amorphous SiO₂/HfO₂ with a mixed-oxide dipole layer (50% Ga, 50% Nb, 10.9×10¹⁴ cations/cm²) | ML-r2SCAN (remark: a learned potential made the glass; this method failed a lab check; the HfO2 is largely crystalline) | threshold shift: 0.001 V
amorphous SiO₂/HfO₂ stack with an oxide layer whose cations are 75% europium and 25% yttrium | ML-r2SCAN (remark: a learned potential made the glass; this method failed a lab check; the HfO2 is largely crystalline) | threshold shift: -0.404 V
amorphous SiO2/HfO2 with an oxide layer of 75% Li and 25% Nb | ML-r2SCAN (remark: a learned potential made the glass; this method failed a lab check; the HfO2 is largely crystalline) | threshold shift: -0.805 V
amorphous SiO₂/HfO₂ stack with an oxide layer whose cations are 50% thulium and 50% yttrium | ML-r2SCAN (remark: a learned potential made the glass; this method failed a lab check; the HfO2 is largely crystalline) | threshold shift: -0.318 V
amorphous SiO₂/HfO₂ stack with an oxide layer whose cations are 50% magnesium and 50% titanium | ML-r2SCAN (remark: a learned potential made the glass; this method failed a lab check; the HfO2 is largely crystalline) | threshold shift: -0.180 V
amorphous SiO₂/HfO₂ stack with an oxide layer whose cations are 75% tantalum and 25% zirconium | ML-r2SCAN (remark: a learned potential made the glass; this method failed a lab check; the HfO2 is largely crystalline) | threshold shift: -0.155 V
amorphous SiO₂/HfO₂ stack with an oxide layer whose cations are 50% gadolinium and 50% uranium | ML-r2SCAN (remark: a learned potential made the glass; this method failed a lab check; the HfO2 is largely crystalline) | threshold shift: -0.226 V
amorphous SiO₂/HfO₂ stack with an oxide layer whose cations are 50% lutetium and 50% radium | ML-r2SCAN (remark: a learned potential made the glass; this method failed a lab check; the HfO2 is largely crystalline) | threshold shift: -0.687 V
amorphous SiO2/HfO2 with an oxide layer of 75% Sr and 25% Pb | ML-r2SCAN (remark: a learned potential made the glass; this method failed a lab check; the HfO2 is largely crystalline) | threshold shift: -1.155 V
amorphous SiO₂/HfO₂ stack with an oxide layer whose cations are 75% lutetium and 25% titanium | ML-r2SCAN (remark: a learned potential made the glass; this method failed a lab check; the HfO2 is largely crystalline) | threshold shift: -0.150 V
amorphous SiO₂/HfO₂ stack with an oxide layer whose cations are 75% lithium and 25% polonium | ML-r2SCAN (remark: a learned potential made the glass; this method failed a lab check; the HfO2 is largely crystalline) | threshold shift: -1.076 V
amorphous SiO₂/HfO₂ stack with an oxide layer whose cations are 75% gadolinium and 25% titanium | ML-r2SCAN (remark: a learned potential made the glass; this method failed a lab check; the HfO2 is largely crystalline) | threshold shift: -0.322 V